ML-r²SCAN+rVV10 with HSE06 band edges gives P6/mmm TaB2(0001) on Pnma Sb2S3(100) (remark: this method failed a lab check) a Schottky barrier Φn of 0.98 eV.

ML-r²SCAN+rVV10 with HSE06 band edges predicts that an YF3(101) (Pnma)/PtS(100) (P42/mmc) heterostructure has a valence band offset ΔEv (positive if lower in PtS) of -5.70 eV.

ML-r2SCAN predicts that the lithium molybdenum selenide LiMo6Se8 (space group R-3, No. 148) has a predicted bandgap of 0.00 eV.

ML-r²SCAN+rVV10 with HSE06 band edges gives a substitutional tin impurity at the indium site in In2Se2S (space group I41md, No. 109) (remark: further charges may be stable) an ε(+/0) − Ev of 1.57 eV.

ML-r²SCAN+rVV10 with HSE06 band edges predicts that a substitutional chlorine impurity at the tellurium site in cadmium telluride CdTe (space group F-43m, No. 216) (at the chemical potential limit most favorable to the defect) (remark: further charges may be stable) has a formation energy with the Fermi level at midgap of 0.47 eV.

ML-r²SCAN with hybrid band edges gives a-Y0.7La0.3O1.29N0.14 on top of GaN (remark: a learned potential made the glass; this method failed a lab check) a conduction band offset ΔEc (positive if lower in GaN) of 1.27 eV.

ML-r²SCAN+rVV10 with HSE06 band edges gives P63/mmc Re(0001) on F-43m MgTe(110) (remark: this method failed a lab check) a Schottky barrier Φn of 0.91 eV.

ML-r²SCAN+rVV10 gives I4/mmm Ba4As2O(001) on C2/m AlNbO4(001) (remark: this method failed a lab check) a work of separation W_sep of 0.64 J/m2.

ML-r2SCAN predicts that a crystalline TiN electrode on a-HfO2 (remark: a learned potential made the glass; this method failed a lab check) has an effective work function of the metal on the dielectric of 3.67 eV.

ML-r2SCAN gives the (100) surface of Mg2Ge2As3P (space group C2) an ionization potential of 5.20 eV.

ML-r²SCAN+rVV10 predicts that amorphous Hf66Na34 oxynitride with 10% N (remark: a learned potential made the glass) has a ΔEf of -3.17 eV/atom.

ML-r2SCAN gives a Pd2Bi2SnAg2Ni(104) slab (space group P4/mmm, No. 123) a γ_surf of 0.63 J/m2.